Estimated by a model fitted to DFT

ML-r2SCAN+rVV10 gives In<sub>2</sub>Ge<sub>2</sub>O<sub>7</sub>(010) [C2/m] on top of AgInO<sub>2</sub>(01-12) [R-3m] a work of separation of 1.42 J/m2.
ML-r2SCAN+rVV10 predicts that MgO(100) [Fm-3m] on top of HgCdO<sub>2</sub>(11-1) [C2/m] has a work of separation of 0.88 J/m2.
ML-r2SCAN+rVV10 gives Zr<sub>3</sub>Ge(100) [P4<sub>2</sub>/n] on top of TiAl(110) [P4/mmm] a work of separation of 3.11 J/m2.
ML-r2SCAN+rVV10 predicts that a film of tetragonal W2B (101) on rhombohedral RbLaS2 (10-14) (remark: this method failed a lab check: work of separation) has a work of separation of 1.35 J/m2.